Q: What does ML-r2SCAN+rVV10 give for arsenic pentaselenide (As2Se5) (space group No. 43) (remark: without LO-TO splitting)?
A: The top zone-centre optical mode is 308 cm-1.

Task: estimate the ML-HSEsol result for Cr4Ti5GeO18 (space group P1) (remark: without LO-TO splitting).
Answer: top zone-centre optical mode 804 cm-1

Q: What does ML-r2SCAN+U give for SrCr3(CO3)4 (space group R3) (remark: without LO-TO splitting)?
A: The top zone-centre optical mode is 1563 cm-1.

Task: estimate the ML-r2SCAN result for MgGa2C2 (space group P-3m1) (remark: without LO-TO splitting).
Answer: top zone-centre optical mode 604 cm-1